Machine-learning estimates, not calculations

{"compound": "Si", "system": "0 state of mobile interstitial In, diamond-cubic", "method": "ML-predicted r2SCAN", "long-range migration barrier [eV]": 1.11}